Approximate values from a learned model for real and hypothetical materials (not simulated directly):

At the ML-r2SCAN+U level, Co2Zn21Mn2Ba7O32 [P321, #150] shows a separation between the lowest conduction band and the next one of the same spin of 1.03 eV.

At the ML-r²SCAN level, the (0 1 0) surface of Cd5AuBa2 [Cmcm, #63] shows a direction-averaged surface stress (tensile positive) of 0.28 N/m.